At the ML-r²SCAN level, monoclinic Na2YTc6SbAs4 in C2/m shows an ε″ (interband, 1 eV) of 15.7. According to ML-r²SCAN, tetragonal Sr2MgTa3Zn3Si4Ni3 in P-4m2 has an ε″ (interband, 1 eV) of 22.3. According to ML-r²SCAN, hexagonal DyZrSb in P6_3mc has an ε″ (interband, 1 eV) of 26.6. According to ML-r²SCAN, trigonal Mn4NbV3Co16 in P3m1 has an ε″ (interband, 1 eV) of 50.3. At the ML-r²SCAN level, CaPd2Zn in R-3m shows an ε″ (interband, 1 eV) of 16.7. At the ML-r²SCAN level, hexagonal Ti2H3Ir in P6_3/mmc shows an ε″ (interband, 1 eV) of 36.4. According to ML-r²SCAN, tetragonal Ba6Sr2Mg7Al4 in P4mm has an ε″ (interband, 1 eV) of 30.4. At the ML-r²SCAN+rVV10 level, Ni2RhS4 in Imma shows an ε″ (interband, 1 eV) of 24.2. According to ML-r²SCAN, orthorhombic TaNb5W6 in Immm has an ε″ (interband, 1 eV) of 20.6. According to ML-r²SCAN, tetragonal Y3Si2Ag3Ge4Pd3 in P4mm has an ε″ (interband, 1 eV) of 26.9. According to ML-r²SCAN, monoclinic LaSc3Nb7Zn2Rh in C2/m has an ε″ (interband, 1 eV) of 52.6. According to ML-r²SCAN, CaCuAu3 in I4mm has an ε″ (interband, 1 eV) of 28.3. At the ML-r²SCAN+rVV10 level, tetragonal Sr2MgInO in P4/mmm shows an ε″ (interband, 1 eV) of 8.5. At the ML-r²SCAN level, orthorhombic VNb5W6 in Immm shows an ε″ (interband, 1 eV) of 23.4. According to ML-r²SCAN, SrPtGa2Sn in P4/mmm has an ε″ (interband, 1 eV) of 27.6. At the ML-r²SCAN level, monoclinic Sc2Zr3Ge4 in P2_1/c shows an ε″ (interband, 1 eV) of 24.0.